Neural-network predictions for possibly hypothetical materials:

Compound & Symmetry & Case & Method & Remark & Result \\
\hline
ZnSn2Sb2 & I41/amd & Zn and Sn on each other's sites, charge: 0 & ML-r2SCAN+rVV10 & - & total energy change on exchanging the positions of two nearby atoms 0.4 eV \\
Pd4Ag3Br3 & R-3m, no. 166 & - & ML-r2SCAN+rVV10 & - & shear modulus 15 GPa \\
a-Li0.48Si0.52 (ρ = 2.282 g/cm³) & - & - & ML-r2SCAN+rVV10 & a learned potential made the glass & elastic modulus 75 GPa \\
Hf5Sn3 on F-terminated diamond(110) & - & - & ML-r²SCAN & - & interface energy per unit area -4.0 J m-2 \\
monolayer arsenene on W(111) & - & - & ML-r2SCAN+rVV10 & - & unrelaxed W_sep 4.9 J m-2 \\
Ba4Ta2O9 & P-6, no. 174 & evaluated at temperature T = 300 K & ML-r²SCAN & - & monoisotopic lattice thermal conductivity 1.3 W/mK \\
Bi4Sb2Se3 & P-3m1, no. 164 & - & ML-r²SCAN & - & predicted electronic band gap 0.1 eV \\
NiMoO4 & P2/c & - & ML-r2SCAN+U & - & conduction-band effective mass 2.5 m₀ \\